Machine-learning estimates, not calculations

{"compound": "rutile GeO2", "space_group": "P42/mnm", "system": "nearest-neighbor pair of Zr substituting for Ge and Zr at a Ge site", "method": "ML-estimated HSE06", "binding energy with the Fermi level at mid-gap [eV]": 0.1}
{"compound": "Hf0.5Zr0.5O2 in hafnia's polar orthorhombic form, with Hf and Zr in alternate (001) planes", "system": "tungsten atom occupying a hafnium site paired with a nitrogen interstitial", "method": "surrogate HSE06", "energy released by the reaction W_Hf(+2) + N_i(-1) → W_Hf–N_i(+1) [eV]": 1.23}
{"compound": "β-Si3N4", "system": "Al on Si's site next to interstitial Na", "method": "surrogate HSE06", "pair binding energy for a Fermi level at the conduction band's bottom [eV]": -0.21}
{"compound": "wurtzite GaN", "system": "F substituting for N next to a Si atom occupying a N site", "method": "ML-predicted HSE06", "binding energy of the complex formed via F_N(+2) + Si_N(+1) → F_N–Si_N(+3) [eV]": -0.43}
{"compound": "hexagonal La2O3", "system": "Si substituting for La and interstitial Cu side by side", "method": "ML-HSE06", "pair binding energy (Si_La(+1) + Cu_i(+2) → Si_La–Cu_i(+3)) [eV]": 0.58}
{"compound": "alpha-Al2O3", "space_group": "R-3c", "system": "complex of boron at an aluminum site and carbon replacing an oxygen atom", "method": "ML-estimated HSE06", "Fermi-level-dependent binding energy at mid-gap [eV]": 1.1}
{"compound": "3C-SiC", "space_group": "F-43m", "system": "P_C-Be_i complex", "method": "ML-predicted HSE06", "binding energy for P_C(+1) + Be_i(0) → P_C–Be_i(+1) [eV]": 0.34}
{"compound": "zinc-blende GaAs", "space_group": "F-43m", "system": "Ba on Ga's site next to Si on As's site", "method": "surrogate HSE06", "neutral-state association energy [eV]": 0.89}
{"compound": "o-HfO2", "space_group": "Pca21", "system": "As_O substitutional defect adjacent to P on the Hf sublattice", "method": "ML-predicted HSE06", "binding energy for As_O(+1) + P_Hf(+1) → As_O–P_Hf(+2) [eV]": 1.73}
{"compound": "wurtzite ZnO", "space_group": "P63mc", "system": "Ag_Zn-Cu_Zn complex", "method": "ML-estimated HSE06", "binding energy at E_F = mid-gap [eV]": 0.19}
{"compound": "bulk 2H-MoS2", "system": "Ta_Mo substitutional defect adjacent to Re at a site normally held by Mo", "method": "ML-HSE06", "binding energy of the pair in charge state -1 [eV]": -0.06}
{"compound": "monoclinic Ga2O3", "system": "Lu on the Ga site next to Se on the O site", "method": "ML-predicted HSE06", "binding energy (Fermi level at mid-gap) [eV]": -0.3}
{"compound": "diamond-cubic Ge", "space_group": "Fd-3m", "system": "Li interstitial paired with the Fe_i defect at nearest-neighbour distance", "method": "ML-predicted HSE06", "binding energy (positive if they attract) (Fe_i(0) + Li_i(+1) → Fe_i–Li_i(+1)) [eV]": 0.19}
{"compound": "sphalerite-type CdTe", "system": "complex of a Ga atom occupying a Te site and Ge substituting for Cd", "method": "ML-estimated HSE06", "charge-neutral pair binding energy [eV]": 1.04}
{"compound": "bixbyite In2O3", "system": "Sb substituting for In adjacent to the Mo-on-In substitution", "method": "ML-HSE06", "binding energy when E_F lies at mid-gap [eV]": -1.57}
{"compound": "cubic Y2O3", "system": "vacant Y site directly beside Zn occupying one Y site", "method": "surrogate HSE06", "binding energy of the pair in charge state -1 [eV]": 0.9}
{"compound": "2H-WSe2", "system": "iodine on the selenium site next to a phosphorus atom occupying a selenium site", "method": "ML-estimated HSE06", "binding energy when E_F lies at mid-gap [eV]": 0.42}
{"compound": "rock-salt MgO", "system": "interstitial Cl next to interstitial F", "method": "estimated HSE06", "binding energy for E_F pinned at the valence band's top [eV]": 0.52}
{"compound": "zinc-blende InP", "space_group": "F-43m", "system": "single Al atom replacing In with a single Ga atom replacing In as its nearest neighbour", "method": "surrogate HSE06", "binding energy (Fermi level at the conduction band's bottom) [eV]": -0.04}
{"compound": "crystalline InGaZnO4, with Ga and Zn ordered in rows", "system": "Cd at a site normally held by In adjacent to a single Mg atom replacing Zn", "method": "surrogate HSE06", "binding energy of the 0 complex [eV]": 0.03}
{"compound": "zinc-blende ZnSe", "system": "substitutional Al on the Zn sublattice next to Sb replacing a Zn atom", "method": "ML-predicted HSE06", "complex binding energy for total charge +1 [eV]": 0.16}
{"compound": "c-elemental silicon", "system": "substitutional Pt neighboring vanadium at an interstitial site", "method": "ML-estimated HSE06 hybrid DFT", "Eb for Pt_Si× + vanadium_i•• ⇌ (Pt_Si–vanadium_i)•• (positive = bound) [eV]": 0.85}
{"compound": "tetragonal SnO", "system": "tungsten replacing a tin atom beside tantalum replacing a tin atom", "method": "ML-predicted HSE06", "defect-pair binding energy for Ta_Sn(+1) + W_Sn(0) → Ta_Sn–W_Sn(+1) [eV]": 0.14}
{"compound": "zinc-blende AlAs", "system": "complex of N occupying one As site and substitutional Si on the Al site at nearest-neighbour separation", "method": "ML-HSE06", "neutral complex dissociation energy [eV]": 0.18}